ML-r²SCAN+rVV10 gives I-42m Cu2ZnSiTe4(103) on I4/mmm WSi2(001) (remark: this method failed a lab check) a work of separation of 1.45 J/m².
ML-r²SCAN gives Ni₂P₃ (space group I4₁/a) a plasma frequency of 3.17 eV.
ML-r²SCAN predicts that MoNi20Zn2B6 (space group F-43m) has a shear modulus of 96 GPa.
ML-PBEsol gives AuIr4 (space group I4/m) a phonon-limited resistivity at 300 K of 15.4 μΩ cm.
ML-r²SCAN gives paired Pt-on-Ge and Ge-on-Pt antisites in Pt₂Ge₃ (space group P6₃/mmc) (charge: 0) an energy to exchange two nearby atoms of 1.53 eV.
ML-r²SCAN gives the Ta₂Cr₃Al(10-17) surface (space group R-3m) a work function of 4.12 eV.
ML-HSE06 predicts that PbCaI₄ (space group R-3m) has an estimated band gap of 3.34 eV.
ML-r²SCAN+rVV10 with HSE06 band edges predicts that the tetragonal ThOTe(001)/rhombohedral RbNdSe₂(10-11) interface (remark: 4f levels left out) has a valence offset (film less substrate) of 0.08 eV.
ML-r²SCAN+rVV10 predicts that Pb(111)/rock salt-type VC(001) (remark: this method failed a lab check) has a work of separation of 0.99 J/m².
ML-r²SCAN+rVV10 gives amorphous Si61Co39 oxynitride with 16% N (remark: a learned potential made the glass) a formation energy of -2.29 eV/atom.
ML-r²SCAN+rVV10 gives Al–Si–O–N glass (32 at.% Al, 8.5 at.% Si, 48.8 at.% O and 10.7 at.% N) (remark: a learned potential made the glass) a density of 3.03 g/cm³.
ML-r²SCAN gives La₅Ru₆ (space group Cmmm) a bulk modulus of 80 GPa.
ML-r²SCAN predicts that Rh₄Pd₂Pt (space group R-3m) has an estimated band gap of 0.00 eV.
ML-HSE06 with spin–orbit coupling gives the interface of GaSb₀.₇₅P₀.₂₅ with AlSb₀.₁₈₇₅As₀.₈₁₂₅, (001) orientation, at the in-plane lattice constant of InP (remark: this method failed a lab check) an electron barrier from the first layer into the second of -0.12 eV.
ML-r²SCAN+rVV10 with HSE06 band edges gives orthorhombic BaPd(010) on cubic BN(110) (remark: this method failed a lab check) an electron barrier of 1.30 eV.
ML-HSE06 with spin–orbit coupling gives Zn0.0625Cd0.5625Mg0.375Te/Cd0.8125Mg0.1875Te on CdTe(001) (remark: this method failed a lab check) a hole barrier from the first layer into the second of -0.11 eV.